Estimates, from a fitted model

# ML-estimated fundamental band gap [eV]
Rb3SiSe7P | 2.19
Zn0.6Mg0.4Se | 3.28
KCeCdSe3 | 2.28
tetragonal Na0.75H0.25Li3SiO4 (space group I41/a, No. 88) | 6.93
AlCu0.5Te2Au0.5 | 1.77
NaGaTi2O6 | 3.61
Li2Ga2GeS5.7Se0.3 | 3.49
La5C2O9 | 4.28
YCu0.06Mg0.94O3 | 2.84
Ga1.87Fe0.13O3 | 4.04
EuSnO3 | 2.22
CrIn3Cd3S9 | 1.77
AgPSe2 | 1.89
LiEuV0.04Se4P0.96 | 1.87
Sr2Ni0.81Hg0.19TeO6 | 3.54
double perovskite Ba2LuNbO6 | 3.82
Li2Co(MoO4)2 | 2.27
KSmSnSe4 | 1.88
monoclinic Li2Fe2S3O12 (space group C2/c, No. 15) | 3.48
Ba3CaS4 | 3.68
Ca0.99Y0.01O | 6.88
Ba2Ge0.75Sn0.25P2 (space group P21/c) | 0.94
SrGa2OS3 | 3.94
ScAgTiS4 | 0.89
orthorhombic Ba3FeO4Br (space group Pnma, No. 62) | 2.47
BeTl2In6As2P2 | 0.53
Al0.6Ga0.4Sb | 1.31
tetragonal Bi2PtO5 (space group P4/ncc, No. 130) | 1.56
Y0.26Sc0.74FeO3 | 1.99
CeClSe0.98Te0.02 | 2.18
Na6CuIn4Te10 | 1.42
AgNa3Cr4O12 | 1.40